These notes report only estimates from a machine-learned model of what the named methods would give, not calculations or measurements. Some random noise has been added.

For a pair made of a W-on-Sr substitution and a Cu-on-Sr substitution in tetragonal strontium titanate (I4/mcm), we find the surrogate DFT-HSE06 binding energy of the complex for neutral defects (energy cost of separating the pair) to be 2.75 eV.
For reference, the surrogate DFT-r2SCAN bulk-to-interface segregation energy for the magnesium-on-Si substitution located at the SiGe(110)/PtSi (MnP type) boundary (remark: an idealized interface) is -2.7 eV.
Note that the surrogate DFT-r2SCAN dopant segregation energy for the Be_Ge substitutional defect at the plane of contact between YSn$_3$ and Ge(001) (remark: an idealized interface) is about -1.1 eV.
Using surrogate DFT-HSE06, we find that the complex binding energy (positive = bound) for neutral defects for the (B_i–Nb_i) defect complex in Ge is 1.68 eV.
The surrogate DFT-HSE06 result for the pairing energy (positive = bound) for neutral defects of a complex of an interstitial Fe atom and an interstitial Ru atom (Fe_i–Ru_i) in zinc-blende Si0.5Ge0.5 (ordered alloy) is 1.08 eV.
According to surrogate DFT-r2SCAN, the film-substrate work of separation (including relaxation, with the impurity remaining on the surface where it is more stable) for CoAl(110) on MoB$_2$(10$\bar{1}$4) with an amount of hydrogen equivalent to 1/4 ML where the two meet (remark: not checked against measurements) equals 2.64 J/m².
For the RhSb (relaxed from COD 9009911)/Si(001) interface with selenium at a site normally held by Si (remark: an idealized interface), surrogate DFT-r2SCAN gives the interfacial segregation energy (energy at the preferred interface site, taking the semiconductor interior as zero) as about -2.2 eV.
As for selenium incorporated on the germanium sublattice neighboring interstitial vanadium in zincblende Si0.5Ge0.5 (compositionally ordered alloy), the complex binding energy (neutral pair from neutral constituents, energy cost of separating the pair) with surrogate DFT-HSE06 comes out at 1.0 eV.
For reference, the surrogate r2SCAN+rVV10 interfacial work of separation (both surfaces relaxed, impurity retained by the one that binds it more strongly) for the Ir(111)-on-TiN(110) interface carrying hydrogen at a dose of 7.9e14 cm^-2 (remark: this method has passed no lab check, and failed one on pairs that react) is 2.6 J/m².
Surrogate DFT-r2SCAN | the Ag(001)/IrO$_2$(101) interface with 8.2e14 atoms/cm² of hydrogen (remark: not checked against measurements) | relaxed work of adhesion | 0.7 J/m²
The surrogate DFT-r2SCAN result for the best-site segregation energy of an interstitial chromium atom at the interface that Si(110) forms with Pt$_7$Cu (remark: an idealized interface) is about -1.70 eV.
Within the surrogate DFT-HSE06 approximation, the capture energy (drop in energy on adding one neutral interstitial to the neutral cluster) for the fluorine interstitial attached to the vacancy-centred S3V cluster in Si takes the value 3.4 eV.
